# Neural-network predictions for known or invented materials (not first-principles results)

At the ML-r²SCAN+rVV10 level, monoclinic SbTlI₃Br (space group P2₁/c) shows a bulk modulus B of 13.6 GPa.

At the ML-r2SCAN level, orthorhombic calcium iron lithium phosphide (CaFeLiP) (space group Pmna) shows a bulk modulus B of 49.8 GPa.

According to ML-r²SCAN+U, monoclinic PtSbF₁₀ (space group P2₁/c) has a bulk modulus B of 18.3 GPa.

According to ML-r2SCAN, tetragonal Cu-In-Ga compound CuIn₂Ga₈ (space group P4/mmm) has a bulk modulus B of 57 GPa.

At the ML-r2SCAN level, Sr2Mg6Sc3CoIr4 (space group Pm-3m) shows a bulk modulus B of 74 GPa.

According to ML-r2SCAN, Mg3NbSc4 (space group P4/mmm) has a bulk modulus B of 57 GPa.

According to ML-r2SCAN, hexagonal Pd-Ag-Sn compound PdAgSn₆ (space group P6̄m2) has a bulk modulus B of 65 GPa.

At the ML-r2SCAN level, MgHfZn2 (space group P4/mmm) shows a bulk modulus B of 90 GPa.